Source of all values: a machine-learned model estimating the named method's output, not calculations or measurements. Some random noise has been added.

Next is one Na atom in place of a host Si atom and the Y-on-Si substitution in adjacent positions in the HfSiO4 (I41/amd) lattice (remark: all defects neutral), where ML-predicted HSE06 puts the pair binding energy at 0.92 eV.
For a complex of the Pd interstitial and the V_O defect at nearest-neighbour separation in fluorite CeO2 (remark: all defects neutral), ML-predicted HSE06 gives the defect-pair binding energy as 1.97 eV.
Our ML-predicted HSE06 estimate of the neutral-pair binding energy for N at an interstitial site directly beside substitutional P on the O site in monoclinic HfO2 is 4.1 eV.
With the ML-predicted HSE06 functional, the defect-pair binding energy for the first-neighbour pair formed by the P-on-C substitution and the Li_Si substitutional defect in 4H-SiC (remark: all defects neutral) works out to 4.0 eV.
For the neutral binding energy (referenced to the two isolated neutral defects, positive if pairing is favoured) of Zn occupying one Si site and an extra Li atom between lattice sites on neighbouring sites in 4H-SiC, ML-predicted HSE06 yields 3.3 eV.
ML-predicted HSE06 predicts the pair binding strength (energy by which the neutral pair lies below its separate neutral constituents) for a single Al interstitial next to Cl occupying one As site in zinc-blende BAs to be 2.03 eV.
ML-predicted HSE06 predicts the neutral binding energy (referenced to the two isolated neutral defects, positive if pairing is favoured) for one W atom in an interstitial position and the B_i defect in adjacent positions in the HfSiO4 lattice to be 1.6 eV.
Within the ML-predicted HSE06 approximation, the defect-defect binding energy for one Re atom in place of a host Ti atom with interstitial Cr as its nearest neighbour in TiO2 (I41/amd) (remark: all defects neutral) takes the value about 3.0 eV.
For one N atom in an interstitial position taken up by a vacancy left by a missing Ga atom in InGaZnO4 (P2/m), the binding energy (separated minus paired, all defects neutral) expected from ML-predicted HSE06 is 4.31 eV.
At the ML-predicted HSE06 level, the pairwise binding energy for an extra Mo atom between lattice sites and S at a site normally held by O side by side in zircon, ZrSiO4 (remark: all defects neutral) is 0.7 eV.
We report the ML-predicted HSE06 pairing energy (isolated neutral defects minus neutral pair, positive if bound) for a defect pair in BN (P63/mmc) with Cu at an interstitial site next to Au on the B sublattice as 5.4 eV.
Next is a pair of adjacent defects in zinc-blende CdTe comprising Sr occupying one Cd site and the Li-on-Cd substitution, where ML-predicted HSE06 puts the pair binding strength (energy by which the neutral pair lies below its separate neutral constituents) at 0.4 eV.
With ML-predicted HSE06, the pair dissociation energy (energy needed to split the neutral pair into isolated neutral defects) for a complex of H at a site normally held by O and one Zr atom in an interstitial position at nearest-neighbour separation in Si2N2O (Cmc21) is about 2.4 eV.
